Estimates for ideal, clean interfaces

Within estimated r2SCAN+rVV10, a film of tetragonal Ba3In2O6 (001) on hexagonal CaAgAs (10-10) is found to have an interfacial work of separation of 1.2 J/m^2. Within estimated r2SCAN+rVV10, a film of tetragonal Ti2N (110) on cubic Ge (111) (remark: this method failed a lab check: work of separation) is found to have an interfacial work of separation of 3.6 J/m^2. P42/mnm V8N(110) on I4/mcm Ba3TiS5(001) was studied in estimated r2SCAN+rVV10 (remark: this method failed a lab check: work of separation), where its interfacial work of separation equals 1.5 J/m^2. Cd (0001) deposited on rock salt-type TaN (001) was studied in estimated r2SCAN+rVV10 (remark: this method has passed no lab check, and failed one on pairs that react), where its interfacial work of separation equals 1.2 J/m^2. Pm-3m YZn(111) on P-3m1 BaMg2P2(0001) was studied in estimated r2SCAN+rVV10 (remark: this method failed a lab check: work of separation), where its interfacial work of separation equals 1.6 J/m^2. Within estimated r2SCAN+rVV10, Pm-3m TbMg(100) on P21/m HfSe3(101) (remark: this method failed a lab check: work of separation) is found to have an interfacial work of separation of 3.5 J/m^2. Within estimated r2SCAN+rVV10, a film of CrB-type NiB (010) on tetragonal Cu2ZnSnSe4 (100) (remark: this method failed a lab check: work of separation) is found to have an interfacial work of separation of 1.2 J/m^2. a film of cubic TiN (100) on orthorhombic IrSi (101) was studied in estimated r2SCAN+rVV10, where its interfacial work of separation equals 1.9 J/m^2.